Values estimated by a neural network (not simulated directly).

compound & symmetry & theory & result \\
\hline
Y$_8$C$_4$Bi & C2/m & ML-r²SCAN, from the Fermi surface & direction-averaged plasma frequency 1.59 eV \\
Tl6ScS8 & Fm-3m & ML-r²SCAN & plasma frequency ω$_p$ 2.79 eV \\
CdZr$_6$N$_4$ & Cmcm & ML-r²SCAN & plasma frequency ω$_p$ 2.90 eV \\
Fe$_2$Rh$_6$Ir & C2/m & ML-r²SCAN & plasma frequency ω$_p$ 3.47 eV \\
Ga$_5$Al$_7$ & C2/m & ML-r²SCAN, from the Fermi surface & direction-averaged plasma frequency 9.70 eV \\
Cu$_3$Au$_2$Sn & P4/mmm & ML-r²SCAN & plasma frequency ω$_p$ 7.34 eV \\
KZrSi$_{11}$S$_{17}$ & P6$_3$ & ML-r²SCAN & plasma frequency ω$_p$ 0.76 eV \\
MnAlVFe$_2$Pt$_7$ & P4/mmm & ML-r²SCAN & plasma frequency ω$_p$ 3.80 eV \\
Ni$_2$AuBi$_2$ & Immm & ML-r²SCAN & plasma frequency ω$_p$ 4.81 eV \\
ZrSnGe & Fmmm & ML-r²SCAN & plasma frequency ω$_p$ 5.03 eV \\
Si3Ag4Al2 & P4/nmm & ML-r²SCAN & plasma frequency ω$_p$ 5.13 eV \\
Hf$_5$OsSb$_2$ & I4/mcm & ML-r²SCAN & plasma frequency ω$_p$ 2.64 eV \\
Ba$_2$Ga$_2$Ge$_2$P & C2/m & ML-r²SCAN & plasma frequency ω$_p$ 3.22 eV \\
ScZn$_2$Sb$_2$ & Pmmn & ML-r²SCAN & plasma frequency ω$_p$ 3.70 eV \\
TaRuAu & I4mm & ML-r²SCAN & plasma frequency ω$_p$ 2.43 eV \\
As$_5$Pb$_3$ & C2/m & ML-r²SCAN, from the Fermi surface & direction-averaged plasma frequency 2.79 eV \\
HfZr6NbVZn & P21/m & ML-r²SCAN & plasma frequency ω$_p$ 2.03 eV \\
HfRhPt$_2$ & Amm2 & ML-r²SCAN & plasma frequency ω$_p$ 4.03 eV \\
La$_4$AgZn$_3$ & P4/mmm & ML-r²SCAN & plasma frequency ω$_p$ 3.62 eV \\
Mg$_6$Ta$_5$Bi$_2$ & I4/mcm & ML-r²SCAN & plasma frequency ω$_p$ 2.98 eV \\
MgGePdAu$_4$ & P3m1 & ML-r²SCAN, from the Fermi surface & direction-averaged plasma frequency 5.71 eV \\
VCr3Mo5W7 & Amm2 & ML-r²SCAN & plasma frequency ω$_p$ 5.53 eV \\
Y3Au2In & P4/mmm & ML-r²SCAN & plasma frequency ω$_p$ 4.20 eV \\
Ti$_6$Fe$_5$Ni & Cmmm & ML-r²SCAN & plasma frequency ω$_p$ 4.19 eV \\
Ca$_3$PdSn$_3$ & C2/m & ML-r²SCAN & plasma frequency ω$_p$ 2.93 eV \\
Sc$_2$GaPr$_4$ & P-4m2 & ML-r²SCAN+rVV10 & plasma frequency ω$_p$ 2.17 eV \\
Ca$_6$AsP$_2$ & Pnnm & ML-r²SCAN+rVV10 & plasma frequency ω$_p$ 1.02 eV \\
PdPt$_4$Zn$_2$ & R-3m & ML-r²SCAN & plasma frequency ω$_p$ 6.14 eV \\
Fe$_9$Ir$_3$B$_4$ & Pm & ML-r²SCAN & plasma frequency ω$_p$ 2.76 eV \\
Cu$_4$Au$_3$ & Immm & ML-r²SCAN & plasma frequency ω$_p$ 7.81 eV \\
Ga$_3$Zn & I4/mmm & ML-r²SCAN & plasma frequency ω$_p$ 9.91 eV \\
Zr$_2$AlGa$_8$FeAg$_8$ & P-6m2 & ML-r²SCAN & plasma frequency ω$_p$ 3.10 eV \\